Estimates from a network trained on simulations for real and hypothetical materials (not first-principles results)

According to ML-r2SCAN, quasi-harmonic to first order, ordered CsHg0.5Cd0.5F3 (#225) has a direction-averaged linear expansion coefficient αL(300 K) computed with the r2SCAN functional of 13.0 10⁻⁶/K.